Rough figures, taken from calculations and perturbed at random

* 4H-SiC, vacancy on the C sublattice paired with one Cl atom in place of a host C atom at nearest-neighbour distance: approximate HSE06 (remark: Cl_C–v_C(+5) may not be converged; Cl_C–v_C(+4) may not be converged) E(+5/+4) − E_VBM -0.51 eV
* wurtzite AlN, Zr_Al-N_i pair: approximate HSE06 ε(+2/+1) above the valence band maximum 0.72 eV
* bixbyite In2O3 (space group Ia-3), F-on-O substitution in the first coordination shell of the O vacancy: approximate HSE06 +2/+1 thermodynamic level (from VBM) 2.29 eV
* monoclinic HfO2 (space group P21/c), single Sn atom replacing Hf next to N at an interstitial site: approximate HSE06 transition level above valence band (+1/0) 2.49 eV
* α-quartz SiO2, N on the O sublattice next to C on the Si sublattice: approximate HSE06 position of the 0/-1 level above the VBM 4.28 eV
* h-BN (space group P63/mmc), nearest-neighbor pair of Mg in place of one B atom and B substituting for N: approximate HSE06 transition level for 0/-1 relative to the VBM 2.36 eV
* zinc-blende SiGe (space group F-43m), substitutional P on the Ge sublattice next to a H interstitial, an ordered alloy: approximate HSE06 (remark: at or just beyond a band edge in HSE06) transition level for +2/0 relative to the VBM -0.39 eV
* diamond cubic Si, complex of Bi on the Si site and P on the Si site: approximate HSE06 transition level above valence band (+2/+1) 0.53 eV
* 2H-WSe2 (space group P63/mmc), N replacing a Se atom paired with a Re_W substitution: approximate HSE06 (remark: at or just beyond a band edge in HSE06) ε(+1/0) above the valence band maximum 0.33 eV
* InGaZnO4 (space group P2/m), V_Ga-V_O complex, an ordered alloy: approximate HSE06 energy of the 0/-1 transition above the valence band top 0.78 eV
* Hf0.5Zr0.5O2 in hafnia's polar orthorhombic form, with Hf and Zr in alternate (001) planes, Sc in place of one Hf atom beside Ga at a Hf site: approximate HSE06 (remark: the host may rearrange around Ga_Hf–Sc_Hf(+1); a lower state of Ga_Hf–Sc_Hf(+1) may be missing; the host may rearrange around Ga_Hf–Sc_Hf(0)) position of the +1/0 level above the VBM 0.68 eV
* C-type Y2O3, first-neighbour pair formed by N substituting for O and Ge at a site normally held by Y: approximate HSE06 ε(0/-2) referenced to the valence band edge 3.81 eV
* zinc-blende GaAs (space group F-43m), Se in place of one As atom paired with Sn replacing a Ga atom: approximate HSE06 transition level above valence band (+2/0) 0.97 eV
* monoclinic ZrO2, substitutional La on the Zr sublattice paired with an O vacancy: approximate HSE06 energy of the +1/0 transition above the valence band top 4.02 eV
* HfSiO4 (space group I41/amd), single Hf vacancy with a vacant O site as its nearest neighbour: approximate HSE06 position of the 0/-2 level above the VBM 2.23 eV
* romarchite (SnO), 1NN complex of Ga at a site normally held by Sn with one Na atom in place of a host Sn atom: approximate HSE06 (0/-2) level measured from the valence band maximum 0.71 eV